Neither calculated nor measured, every value below is a machine-learned model's estimate of what the named method would find. Some random noise has been added.

Modelling interstitial titanium bound to a vacancy with one Se on neighbouring lattice sites in diamond cubic silicon with ML-predicted hybrid DFT (HSE06), one finds that the attachment energy (one extra neutral interstitial joining a neutral cluster, positive if bound) is 2.9 eV.
Result for the Ni_i defect sitting between the Mg film and the Ge(001) surface (remark: an idealized interface), ML-predicted DFT (r2SCAN) level, energy of segregation (dopant at the optimal interface site minus dopant in the semiconductor): -2.1 eV.
The ML-predicted hybrid DFT (HSE06) functional places the binding energy E_b (energy cost of separating the pair) for neutral defects for interstitial Mn next to interstitial Ti in diamond cubic Si (Fd-3m) at 1.2 eV.
[ML-predicted hybrid DFT (HSE06)] The pairing energy for neutral pair from neutral constituents (isolated defects minus complex) for Mo<sub>i</sub>–Au<sub>i</sub> in C-type Y<sub>2</sub>O<sub>3</sub> is 3.3 eV.
The ML-predicted r2SCAN+rVV10 value of the interfacial work of separation for CuAu(101) deposited over hydrogen at an areal density of 6.4 nm^-2 on Co2Si-type Ni2Si(210) (remark: this method has passed no lab check, and failed one on pairs that react) is 2.0 J/m².
ML-predicted r2SCAN+rVV10 work of adhesion (energy per area to part the interface into relaxed surfaces, leaving the impurity where the energy is lower) for Au(111) in contact with wurtzite-type BeO(11-20) across an interface containing a sheet density of 3.9e14 fluorine atoms per cm² (remark: this method failed a lab check: a work of adhesion's change between two substrates): 0.92 J/m².
Using ML-predicted DFT (r2SCAN), we find that the relaxed separation work (lower of the values for leaving the impurity on the film or on the substrate) for the Pt(001)-on-Hf-ended orthorhombic perovskite-type SrHfO3(010) interface carrying 1.2e15 zirconium atoms per square centimetre (remark: not checked against measurements) is 1.7 J/m².
At the ML-predicted r2SCAN+rVV10 level, the relaxed film-substrate work of separation for the interface between CoAl(110) and ZrO2(-111) (baddeleyite type) containing an amount of boron equivalent to 0.17 ML (remark: this method failed a lab check: a work of adhesion's change between two substrates) is about 1.0 J/m².
Based on ML-predicted DFT (r2SCAN), the relaxed adhesion energy (work per area to split the interface, minimized over which surface keeps the impurity) for the Pb(111)/Ta-ended 211 MAX-type Ta2AlC(0001) boundary decorated with 8.2 sulfur atoms per square nanometre (remark: not checked against measurements) is estimated at about 0.3 J/m².
Here the trap binding energy (last interstitial only, all species neutral, positive if trapped) for interstitial cobalt held at the vacancy-centred C2V cluster in diamond cubic Si (Fd-3m) is given by ML-predicted hybrid DFT (HSE06) as 3.1 eV.
Question: For an interstitial Ag atom paired with Na incorporated on the Ga sublattice in monoclinic IGZO (InGaZnO4) (P2/m, no. 10, alloy in an ordered configuration), what is the pair binding energy for neutral defects (positive if bound) in ML-predicted hybrid DFT (HSE06)? Answer: 3.40 eV.
Entry for Nb on In's site next to interstitial Cl in zinc-blende InP (F-43m): ML-predicted hybrid DFT (HSE06) association energy for neutral defects (positive means attraction) = 1.5 eV.
The ML-predicted DFT (r2SCAN) segregation energy (energy change on moving the dopant from inside the semiconductor to its most stable interface site) for substitutional germanium on the Si site where NbPt2 meets Si(111) (remark: an idealized interface) is 0.0 eV.
Using ML-predicted hybrid DFT (HSE06), we find that the interstitial trapping energy for the vacancy-centred Sn3V cluster in diamond-cubic Ge (Fd-3m) with the Cr_i defect attached (remark: all defects neutral) is 2.1 eV.
If ML-predicted r2SCAN+rVV10 is used for rhombohedral trifluoride-type AlF3(01-12) covered first with 12.5 atoms of fluorine per square nanometre and then with Ta(110) (remark: this method failed a lab check: a work of adhesion's change between two substrates), the resulting relaxed work of separation (impurity left on the energetically preferred surface) is about 1.3 J/m².
